Read every value below as a machine-learned estimate of what the stated method would give, not as a calculation or measurement. Some random noise has been added.

Note on the Ru-on-Si substitution paired with Se at a site normally held by Si at nearest-neighbour distance in SiGe (F-43m) (remark: all defects neutral): defect-defect binding energy with ML-predicted HSE06 is 1.3 eV.
Method: ML-predicted HSE06; property: pair binding strength (energy by which the neutral pair lies below its separate neutral constituents); structure: substitutional Fe paired with vanadium substituting for Si at nearest-neighbour distance in silicon; value: 2.5 eV.
We report the ML-predicted HSE06 defect binding energy (pair and separate parts all uncharged, positive means bound) for a single Ag atom replacing Zr in the first coordination shell of one S atom in place of a host O atom in ZrO2 as 2.2 eV.
The table lists the ML-predicted r2SCAN relaxed work of separation for the Co(0001)-on-ThO2(111) (fluorite structure) interface carrying O at an areal density of 4.2 nm^-2 (remark: not checked against measurements) as 1.0 J/m².
Q: What is the ML-predicted HSE06 defect-defect binding energy for the 1NN complex of the Sc_i defect with one N atom in place of a host S atom in WS2 (P63/mmc) (remark: all defects neutral)? A: about 2.6 eV.
The predicted relaxed separation energy per unit area for the Au(111)/B-ended W2B(001) (CuAl2 structure) boundary decorated with a sheet density of 1.3e15 F atoms per cm² (remark: this method has passed no lab check, and failed one on pairs that react), using ML-predicted r2SCAN+rVV10, is about 0.5 J/m².
The binding energy obtained with ML-predicted HSE06 for a single S interstitial in the first coordination shell of a single Bi atom replacing Ge in germanium (remark: all defects neutral) is about 0.72 eV.
The segregation energy (negative when the best interface site is more stable than a site inside the semiconductor) that ML-predicted r2SCAN assigns to Bi at a site normally held by Si at the buried interface of ScCu-covered Si(001) (remark: an idealized interface) is about -0.8 eV.
We report the ML-predicted HSE06 defect-pair binding energy (all species neutral, positive for attraction) for a single As atom replacing O and substitutional Bi on the O site side by side in α-quartz SiO2 as 0.99 eV.
Estimated segregation energy per dopant atom for Mg at a site normally held by Si at the boundary between Si(110) and a film of YZn (remark: an idealized interface) (ML-predicted r2SCAN): -3.21 eV.
[ML-predicted HSE06] The pair binding energy (energy of the isolated neutral defects minus that of the neutral pair) for the 1NN complex of the Co interstitial with Re occupying one Si site in Si (Fd-3m) is 1.8 eV.
With ML-predicted HSE06, the vacancy-dopant cluster binding energy (amount by which the neutral cluster lies below all its isolated neutral parts) for a vacancy whose nearest neighbours include two Be and two In in germanium is 3.70 eV.
With the ML-predicted HSE06 functional, the pair binding strength (energy by which the neutral pair lies below its separate neutral constituents) for the Cr_i defect directly beside the Bi-on-Ge substitution in SiGe works out to about -0.05 eV.
